| compound | theory | remark | W$_{sep}$ [J/m2] |
|---|---|---|---|
| Fm-3m Co$_{2}$MnSi(110) grown on P-4m2 Si$_{3}$Ge(112) [diamond structure (110)] | ML-r2SCAN+rVV10 | this method failed a lab check | 3.38 |
| Imm2 Cu2SnTe3(010) on P-4m2 Si3Ge(112) [diamond structure (110)] | ML-r2SCAN+rVV10 | this method failed a lab check | 1.38 |
| P-3m1 ZrS$_{2}$(0001) grown on Pca2$_{1}$ HfO$_{2}$(100) | ML-r2SCAN+rVV10 | this method failed a lab check | 0.43 |
| F-43m GaN(110) grown on P-3m1 TiS$_{2}$(0001) | ML-r2SCAN+rVV10 | this method failed a lab check | 0.46 |
| R-3m PdCoO$_{2}$(01-12) grown on P6$_{3}$/mmc Cr$_{2}$AlC(10-10) | ML-r2SCAN+rVV10 | this method failed a lab check | 2.02 |
| P4/mmm BaNb7O9(001) on Pm-3n Nb3Sn(110) | ML-r2SCAN+rVV10 | this method failed a lab check | 2.64 |
| F-43m YNiSb(110) grown on P6$_{3}$/mmc LiNbO$_{2}$(0001) | ML-r2SCAN+rVV10 | this method failed a lab check | 1.01 |
| Pnma Cr3C2(001) on P21 Te2O5(001) | ML-r2SCAN+rVV10 | this method failed a lab check | 3.04 |
| C2/m Ni3Sn4(001) on Pnnm Ti2Se(100) | ML-r2SCAN+rVV10 | this method failed a lab check | 2.38 |
| Pnma LaGaO$_{3}$(001) grown on F-43m InP(110) | ML-r2SCAN+rVV10 | this method failed a lab check | 1.14 |
| P4/mmm TiAl(110) on Fddd TiSi2(001) | ML-r2SCAN+rVV10 | this method failed a lab check | 3.61 |
| Fm-3m PbSe(110) grown on Pmn2$_{1}$ Cu$_{2}$ZnSiS$_{4}$(010) | ML-r2SCAN+rVV10 | this method failed a lab check | 0.45 |